README: all listed values are machine-learned estimates of what the stated method would give and should not be cited as calculations or measurements. Some random noise has been added.

The segregation energy (best interface site versus semiconductor bulk, negative values favour pile-up) obtained with surrogate r2SCAN meta-GGA for one Na atom in an interstitial position at the interface of Si(111) with an overlayer of Nb$_{3}$Ge (remark: an idealized interface) is -2.0 eV.
The surrogate r2SCAN meta-GGA functional places the interfacial segregation energy (energy at the preferred interface site, taking the semiconductor interior as zero) for a single Sc interstitial at the interface of Ge$_{0.1}$Si$_{0.9}$O$_{2}$ on Si(100) (remark: an idealized interface; a learned potential made the glass) at -3.51 eV.
In this work, the dopant segregation energy (positive if the dopant prefers the semiconductor interior to every interface site) for interstitial Mo at the interface of Os on Ge(111) (remark: an idealized interface) at the surrogate r2SCAN meta-GGA level is -2.1 eV.
The segregation energy per dopant atom that surrogate r2SCAN meta-GGA assigns to interstitial Hf sitting between the Ga$_{2}$O$_{3}$ film and the Si$_{3}$Ge(001) surface (remark: an idealized interface; a learned potential made the glass) is about -4.5 eV.
What does surrogate r2SCAN meta-GGA give for the interfacial segregation energy of the Al_Si substitutional defect where NiSi$_{2}$ meets SiGe(100) (remark: an idealized interface)? -1.55 eV.
The surrogate r2SCAN meta-GGA bulk-to-interface transfer energy (dopant energy at the best interface site minus that in the semiconductor) for the Mo interstitial at the Hf$_{3}$Si$_{2}$/Si(100) interface (remark: an idealized interface) is -2.49 eV.
The surrogate r2SCAN meta-GGA value of the segregation energy (dopant energy at the best interface site minus that inside the semiconductor) for substitutional P at the junction of NbIr and Si(110) (remark: an idealized interface) is about -0.9 eV.
Applied to a single Na interstitial at the interface between Tl (hcp) and SiGe(110) (remark: an idealized interface), surrogate r2SCAN meta-GGA gives the segregation energy (dopant energy at the best interface site minus that inside the semiconductor) as -1.8 eV.
Surrogate r2SCAN meta-GGA | the TiB/Si(110) interface with the Hf interstitial (remark: an idealized interface) | segregation energy per atom (most stable interface position minus a position inside the semiconductor) | about -2.65 eV
Checked the surrogate r2SCAN meta-GGA segregation energy per dopant atom for W at an interstitial site at the Ni$_{2}$Ge/Si(110) interface (remark: an idealized interface) and got -2.5 eV.
